Approximate values: calculated results with some random noise added.

Approximate HSE06 (Ansatz, unrelaxed, spin orbit: False) | the antimony impurity in a cavity of the amorphous Ti₀.₅₀Si₀.₅₀ overlayer at its contact with the silicon substrate (site 1, neighbouring 4 Ti and 5 Si, sample 23) | segregation energy from the bulk | about -0.1 eV
Within the approximate r2SCAN approximation, the segregation energy (from the interior of Si) for substitutional Ge on the Si site at the GaP/Si(001) interface (0.84×10¹⁴ per cm²) takes the value 0.0 eV.
Within approximate r2SCAN, the top of the highest hop in which the guest moves for vacancy-assisted diffusion of substitutional lanthanum on tin sites in rutile SnO₂ (q=-5) (remark: The guest and the vacancy have formal charges of one sign, so they may repel, and be kept together only by the definition) comes to about 1.8 eV.
Turning to a film of SrN₂O₆ (110) on SiC (110) (F4̄3m), the approximate r²SCAN+rVV10 work of separation amounts to 1.08 J/m².
Here the binding energy (positive if they attract) (between neutral defects) for a nitrogen–carbon defect pair (N_C–C_Si) in 3C-SiC (F4̄3m) is given by approximate HSE06 as about 0.58 eV.
For Mg on Hf's site next to interstitial Cu in monoclinic HfO2 (P21/c), the approximate r2SCAN binding energy (positive if they attract) (Mg_Hf(-2) + Cu_i(+1) → Mg_Hf–Cu_i(-1)) is 0.67 eV.
Using approximate HSE06, we find that the shift of the band offsets (Ge less Si) for O as an interstitial at the interface of Ge on Si(111) (1.95×10¹⁴ per cm²) is about -0.1 eV.
This section concerns 1L-MoSi₂N₄/1L-PbI₂, whose electron barrier from the lower sheet into the upper in approximate r²SCAN+rVV10 with HSE06 band edges is 0.51 eV.
Estimated migration barrier (in all three dimensions) for Clᵢ diffusion in wurtzite AlN (q=+1) (approximate HSE06): 0.93 eV.
Next is P63/mmc CaIn2P2(10-12) on Pnma MoO3(100), where approximate r²SCAN+rVV10 with HSE06 band edges puts the conduction offset (film less substrate) at 1.2 eV.
For vacancy-assisted diffusion of substitutional hafnium on aluminum sites in corundum Al₂O₃ (q=-2), the approximate HSE06 migration barrier (within the (0 0 1) plane) is 2.6 eV.
We consider a phosphorus–carbon defect pair (P_N–C_N) in wurtzite GaN (P6₃mc), for which the approximate HSE06 metastable transition level below conduction band (+2/+1) is about 3.1 eV.
